# Machine-learning estimates (not calculations)

At the ML-HSE06 level, Y₂Te₃(101̄) [No. 12] (from the bulk band edges) shows an ionisation energy of 5.30 eV.
At the ML-r2SCAN+rVV10 level, R3m GeTe(11-20) on Pmc21 ScAlN2(110) [wurtzite (10-10)] (remark: this method failed a lab check) shows a W_sep of 1.22 J m⁻².
At the ML-r2SCAN level, La3Ti13C14 [Pm-3m] shows a bulk modulus B0 of 194 GPa.
According to ML-r2SCAN with hybrid band edges, a-La₀.₈P₀.₂O₁.₇ in contact with GaN (remark: a learned potential made the glass; this method failed a lab check) has a conduction band offset (La₀.₈P₀.₂O₁.₇ relative to GaN) of 2.36 eV.
According to ML-r2SCAN, the interface between TaZr and a-ZrO₂, with 7 O/nm² at the interface (remark: a learned potential made the glass) has an unrelaxed W_sep of 3.11 J m⁻².
According to ML-r2SCAN, Ti₂Nb₂W₃Si₄N₁₃(112̄0) [No. 156] has a surface energy per unit area of 2.83 J m⁻².
At the ML-r2SCAN+rVV10 level, an isolated Mn solute atom in Sb [No. 166] shows an enthalpy of solution from the pure element of 0.63 eV.
According to ML-r2SCAN+U, NpMoF6 [R-3] has a hole effective mass of 17.2 m_0.